Values estimated by a neural network for materials that may not exist (not simulated directly)

We ran ML-r²SCAN on Nb3VCrCu (Pmmm) and found that its predicted VBM–CBM gap is 0.00 eV.

We ran ML-r2SCAN+rVV10 on trigonal Ca3N (P-3m1) and found that its predicted VBM–CBM gap is 0.00 eV.

When Y8Lu3Ni4O3 (P21/m) is calculated with ML-GGA-PBEsol, the predicted VBM–CBM gap is 0.00 eV.

We ran ML-r2SCAN+rVV10 on tetragonal Ba4GeP (I41/amd) and found that its predicted VBM–CBM gap is 0.00 eV.